Predictions of a model fitted to DFT.

| Formula | Space group | Theory | Predicted band gap [eV] |
|---|---|---|---|
| Ga2SiI8 | C2/m | ML-HSE06 hybrid DFT | 2.4 |